| formula | method | remark | result |
|---|---|---|---|
| amorphous Hf0.9Ti0.1O2 on InAs | ML-r²SCAN with hybrid band edges | a learned potential made the glass; this method failed a lab check | conduction band offset ΔEc (positive if lower in InAs) 3.0 eV |
| Sr3Fe gate electrode on a-ZrO2, with 7 interfacial O atoms per nm² | ML-r2SCAN | a learned potential made the glass | rigid work of separation 3.1 J/m2 |